Surrogate-model predictions

Sb2Te (0001) on CaCN2 (01-12)
functional: ML-r2SCAN+rVV10
remark: this method failed a lab check: work of separation
W_sep: 0.29 J/m^2

YSF (0001) on CaSe (100)
functional: ML-r2SCAN+rVV10
W_sep: 0.87 J/m^2

Fd-3m NdMg2(100) on I4/mmm TiAl3(001)
functional: ML-r2SCAN+rVV10
W_sep: 2.44 J/m^2

Ta (110) on Hf3AlN (021)
functional: ML-r2SCAN+rVV10
W_sep: 4.37 J/m^2

CuMnAs (001) on Ac (100)
functional: ML-r2SCAN+rVV10
W_sep: 2.46 J/m^2

MgPd (100) on Cu3Al (100)
functional: ML-r2SCAN+rVV10
W_sep: 3.18 J/m^2

PdGe (011) on Ta4AlC3 (0001)
functional: ML-r2SCAN+rVV10
W_sep: 3.29 J/m^2

Ti (0001) on AuI (001)
functional: ML-r2SCAN+rVV10
remark: this method failed a lab check: work of separation
W_sep: 1.47 J/m^2

NbB2 (10-11) on LaS (100)
functional: ML-r2SCAN+rVV10
W_sep: 1.92 J/m^2

ErMg (100) on Cu3TaTe4 (100)
functional: ML-r2SCAN+rVV10
remark: this method failed a lab check: work of separation
W_sep: 1.93 J/m^2

Zr5Te6 (10-10) on NbAs (101)
functional: ML-r2SCAN+rVV10
W_sep: 1.54 J/m^2

Cr(110) on LaGaO3(100) (orthorhombic perovskite structure)
functional: ML-r2SCAN+rVV10
remark: this method failed a lab check: a work of adhesion's change between two substrates
W_sep: 2.47 J/m^2

PdSb2 (100) on TaC (100)
functional: ML-r2SCAN+rVV10
W_sep: 1.23 J/m^2

Fe (100) on SrZnO2 (001)
functional: ML-r2SCAN+rVV10
remark: this method failed a lab check: work of separation
W_sep: 1.93 J/m^2

CoAl(110) on ScB2(10−11) (aluminium diboride structure)
functional: ML-r2SCAN+rVV10
remark: this method has passed no lab check, and failed one on pairs that react
W_sep: 3.37 J/m^2

P21/m MoTe2(001) on Im-3m Na(100)
functional: ML-r2SCAN+rVV10
W_sep: 0.76 J/m^2

Ta5Si3 (101) on tetragonal MoO2 (100)
functional: ML-r2SCAN+rVV10
W_sep: 3.2 J/m^2

VRh3 (100) on BaO2 (001)
functional: ML-r2SCAN+rVV10
remark: this method failed a lab check: work of separation
W_sep: 4.27 J/m^2

ZrAl3 (001) on Cu3TaSe4 (100)
functional: ML-r2SCAN+rVV10
remark: this method failed a lab check: work of separation
W_sep: 1.31 J/m^2

LaPd3 (111) on SrMg (111)
functional: ML-r2SCAN+rVV10
W_sep: 2.35 J/m^2

1T'-MoTe2 (001) on SrZn2P2 (0001)
functional: ML-r2SCAN+rVV10
remark: this method failed a lab check: work of separation
W_sep: 0.4 J/m^2

hexagonal La (0001) on Tm2O2S (0001)
functional: ML-r2SCAN+rVV10
remark: this method failed a lab check: work of separation
W_sep: 2.15 J/m^2

Pm-3m Ni3Si(100) on Immm Na2PtO2(010)
functional: ML-r2SCAN+rVV10
remark: this method failed a lab check: work of separation
W_sep: 1.57 J/m^2

P-6m2 NbN(10-10) on Pm-3m VRh3(100)
functional: ML-r2SCAN+rVV10
W_sep: 3.82 J/m^2